ML estimates for real and hypothetical materials (not simulated directly)

With ML-r²SCAN+rVV10, we obtain for La–O–N glass (44.3 at.% La, 34 at.% O and 21.7 at.% N) (remark: a learned potential made the glass) a ΔE_form of -2.66 eV/atom.
With ML-r2SCAN, we obtain for ThAu35(20-21) surface in P-6m2 a surface energy σ of 0.91 J/m².
Calculations on SrZr0.25Sn0.75O3/CaZr0.5Ge0.5O3 on Ba0.5Ca0.5Hf0.75Ge0.25O3(001) with an ML model of a dielectric-dependent hybrid with spin–orbit coupling (remark: this method failed a lab check) yield a band offset CBM(second layer) − CBM(first layer) of 1.00 eV.
Calculations on Mg5TiPd6 in Cmmm with ML-r2SCAN yield a Drude plasma energy ħΩ_p of 4.56 eV.
With ML-r2SCAN, we obtain for the (0001) surface of CaLa3 in R-3m an E_vac − EF of 3.05 eV.
With ML-r2SCAN, we obtain for SrGeTeO6(0001) surface in P312 a H2O adsorption energy (r2SCAN) of -1.12 eV.
Calculations on Sc3MnPt4 in C2/m with ML-r2SCAN yield a bulk modulus of 147 GPa.
With ML-r2SCAN, we obtain for Hf4GaCo2Pt10 in Pmmm an estimated electronic band gap of 0.00 eV.
Calculations on SrMgTi2O6 in Fm-3m with ML-HSE06 yield a high-frequency dielectric constant of 5.01.
With ML-r²SCAN with HSE06's shift, we obtain for amorphous Si77Ba12Al8La3 oxynitride with 16% N (remark: a learned potential made the glass; this method failed a lab check) an estimated Tauc band gap of 5.73 eV.
Calculations on GaAs0.5Sb0.5/Al0.125Ga0.875As0.25P0.75 on GaAs(001) with ML-HSE06 with spin–orbit coupling (remark: this method failed a lab check) yield a band offset CBM(second layer) − CBM(first layer) of -0.06 eV.
Calculations on Mg4ZrPd15 in P4/mmm with ML-r2SCAN yield an estimated electronic band gap of 0.00 eV.